A fitted model's guesses for materials that may not exist

amorphous As-Se-S-Sb (45 at.% Se, 3 at.% S and 2 at.% Sb, balance As); an ML model of a learned potential; dens.: 4.3 g/cm³